# ML estimates for possibly hypothetical materials

BiGa₂AcO₆ (C2/c) | ML-hybrid DFT (HSE06) | predicted minimum vertical band gap in the presence of SOC: 3.96 eV
Na₅B₂P₃O₁₃ (P3̄) | ML-hybrid DFT (HSE06) | predicted minimum vertical band gap in the presence of SOC: 7.13 eV
Li2NaSb (Fm-3m) | ML-DFT (r2SCAN) | predicted minimum vertical band gap in the presence of SOC: 2.12 eV
TbAsO4 (Cmc21) | ML-DFT (r2SCAN) (remark: 4f levels left out) | predicted minimum vertical band gap in the presence of SOC: 4.39 eV
CsK₂Ga₉ (Cmc2₁) | ML-hybrid DFT (HSE06) | predicted minimum vertical band gap in the presence of SOC: 0.58 eV
Li₂MgTiO₄ (I4̄m2) | ML-DFT (r2SCAN) | predicted minimum vertical band gap in the presence of SOC: 2.61 eV
Y3B5O12 (Pnma) | ML-r²SCAN+rVV10 | predicted minimum vertical band gap in the presence of SOC: 5.84 eV
Ni₂RhTaO₆ (P2₁/c) | ML-hybrid DFT (HSE06) | predicted minimum vertical band gap in the presence of SOC: 3.02 eV
TaAuF₈ (Pcca) | ML-hybrid DFT (HSE06) | predicted minimum vertical band gap in the presence of SOC: 4.29 eV
Tl4Mn3Cl10 (I4/mmm) | ML-hybrid DFT (HSE06) | predicted minimum vertical band gap in the presence of SOC: 4.26 eV
K₂RaAlAg₂Br₁₁ (P1̄) | ML-r²SCAN+rVV10 | predicted minimum vertical band gap in the presence of SOC: 0.51 eV
SiLiF₃ (I4/mmm) | ML-DFT (r2SCAN) | predicted minimum vertical band gap in the presence of SOC: 3.74 eV